Surrogate-model predictions

Q: What does estimated r2SCAN+rVV10 give for R-3m B6P(0001) on P21/m V2O5(001)?
A: The work of separation per unit area is 1.83 J m⁻².

Q: What does estimated r2SCAN+rVV10 give for R-3 NiTiO3(10-11) on R-3c AlF3(01-12)?
A: The work of separation per unit area is 1.19 J m⁻².

Q: What does estimated r2SCAN+rVV10 give for cubic NiMnSb(110) with a trigonal ZrTe₂(0001) overlayer?
A: The work of separation per unit area is 0.7 J m⁻².

Task: estimate the estimated r2SCAN+rVV10 result for R-3m B6P(10-11) on P42/mnm TiO2(110).
Answer: work of separation per unit area 2.13 J m⁻²

Q: What does estimated r2SCAN+rVV10 give for hexagonal WS₂(0001) with a cubic ZrRu(100) overlayer (remark: this method failed a lab check: work of separation)?
A: The work of separation per unit area is 1.9 J m⁻².

Q: What does estimated r2SCAN+rVV10 give for tetragonal Cu₂HgSiTe₄(001) with a cubic MgRh₂O₄(100) overlayer?
A: The work of separation per unit area is 1.5 J m⁻².

Task: estimate the estimated r2SCAN+rVV10 result for monoclinic Cu₂SiS₃(010) with a cubic MgSc₂S₄(110) overlayer.
Answer: work of separation per unit area 0.73 J m⁻²

Task: estimate the estimated r2SCAN+rVV10 result for cubic LaNi₂(111) with a hexagonal NbB₂(101̄1) overlayer.
Answer: work of separation per unit area 2.86 J m⁻²